Surrogate-model predictions

{"compound": "YH2(111) [Fm-3m]/Ti5Si3(0001) [P63/mcm] interface", "method": "surrogate r2SCAN+rVV10", "work of separation [J/m²]": 2}
{"compound": "InF3(01-12) [R-3c]/Ge2ON2(100) [Cmc21] interface", "method": "surrogate r2SCAN+rVV10", "work of separation [J/m²]": 2.7}
{"compound": "Sb(0001) on top of C40-type TaSi2(0001)", "method": "surrogate r2SCAN+rVV10", "remark": "this method has passed no lab check, and failed one on pairs that react", "work of separation [J/m²]": 1.2}
{"compound": "LaTe(100) [Fm-3m]/LaSF(001) [P4/nmm] interface", "method": "surrogate r2SCAN+rVV10", "remark": "this method failed a lab check: work of separation", "work of separation [J/m²]": 0.7}